Estimated by a model fitted to DFT

| Crystal | Symmetry | System | Functional | Remark | Result |
|---|---|---|---|---|---|
| AlN (aluminum nitride) | - | complex formed by a Mg atom occupying an Al lattice site and a Cl interstitial defect (Mg_Al–Cl_i) | ML-predicted HSE06 hybrid DFT | - | pairing energy ((Mg_Al–Cl_i)^{2-} from Mg_Al^{-} + Cl_i^{-}, positive = bound) 0.03 eV |
| GaN | P63mc | Cl migration by the vacancy mechanism, wurtzite, on N's site, paired with a vacancy of N, charge +3 | ML-predicted r2SCAN meta-GGA | - | migration barrier 4.02 eV |
| 4H-silicon carbide | - | complex formed by a Be atom occupying a Si lattice site and a H atom occupying a C lattice site (Be_Si–H_C) | estimated HSE06 hybrid DFT | - | pairing energy (neutral pair from neutral constituents, positive = bound) 2.33 eV |
| monoclinic hafnium oxide | - | complex formed by a F atom occupying an O lattice site and a La atom occupying a Hf lattice site (F_O–La_Hf) | ML-HSE06 hybrid DFT | - | pairing energy ((F_O–La_Hf)^{0} from F_O^{+} + La_Hf^{-}, positive = bound) 0.56 eV |
| monoclinic zirconia | - | complex formed by an As atom occupying a Zr lattice site and a Cu interstitial defect (As_Zr–Cu_i) | ML-HSE06 hybrid DFT | - | pairing energy ((As_Zr–Cu_i)^{2-} from As_Zr^{3-} + Cu_i^{+}, positive = bound) 1.69 eV |
| Si (silicon) | - | complex formed by a Cl interstitial defect and a Li interstitial defect (Cl_i–Li_i) | ML-estimated HSE06 hybrid DFT | shallow levels aren't counted | (+/2+) CTL above the VBM 0.67 eV |
| monoclinic Al2O3 (alumina) | C2/m, #12 | Cr_i diffusion, θ-phase, q=+1 | ML-HSE06 hybrid DFT | - | migration barrier 0.43 eV |